Machine-learning estimates, not calculations

Formula  Space group  Case  Functional  Result
4H-SiC  P63mc  Zn on C's site next to interstitial Fe  ML-predicted HSE06 hybrid DFT  E_bind for (Zn_C-Fe_i)⁺ from Zn_C⁰ + Fe_i⁺ (energy cost of separating the pair) 1.62 eV
HfO2  Pca21  interstitial Be next to interstitial Li  ML-estimated HSE06 hybrid DFT  E_bind for (Be_i-Li_i)³⁻ from Be_i²⁻ + Li_i⁻ (energy cost of separating the pair) 0.5 eV